Output of a DFT surrogate for known or invented materials (not first-principles results).

compound  symmetry  system  functional  remark  result
film of CuZn(110) on Zr-terminated Zr2SnC(0001) (211 MAX type)  -  -  ML-r²SCAN+rVV10  this method failed a lab check  separation work 3.7 J/m2
tetragonal LaOF(100) deposited on rhombohedral double perovskite Ba2BiSbO6(11-20)  -  -  ML-r²SCAN+rVV10  this method failed a lab check  ideal work of separation (W_sep) 1.0 J/m2
Co2NiGa  Fm-3m  neutral Co vacancy, Co-rich  ML-DFT-r2SCAN  -  E_f 0.7 eV
Cs4CaH6  P2/c  -  ML-r²SCAN+rVV10  -  m_e* 0.7 m₀
Li2Ba4Cd3P6  Cmcm  at 300 K  ML-r²SCAN+rVV10  -  isotopically pure lattice thermal conductivity 2.1 W/mK
Sr16Ge15VO48  Fm-3m  -  ML-DFT-HSE06  -  predicted E_g 1.9 eV
Cr2Ni2Ir  I4/mmm  -  ML-DFT-r2SCAN  -  bulk modulus B 196 GPa
SnGeIr2Pb2O12  C2/c  neutral Pb vacancy, Pb-rich  ML-DFT-r2SCAN  -  E_f 4.5 eV